> what's the room-temperature ML-estimated high-frequency relative permittivity of PrMgAsO?
7.4